Surrogate-model predictions

* tetragonal SnO<sub>2</sub>(110) covered by tetragonal Ti<sub>4</sub>O<sub>5</sub>(001): ML-estimated r2SCAN+rVV10 (remark: this method failed a lab check: work of separation) work of separation per unit area 2.35 J m-2
* cubic ZrN(100) covered by hexagonal Er(0001): ML-estimated r2SCAN+rVV10 work of separation per unit area 2.4 J m-2
* hexagonal HfB<sub>2</sub>(10-11) covered by trigonal Ti<sub>2</sub>O(0001): ML-estimated r2SCAN+rVV10 work of separation per unit area 4.56 J m-2
* cubic TiN(100) covered by cubic PaAs(100): ML-estimated r2SCAN+rVV10 work of separation per unit area 1.5 J m-2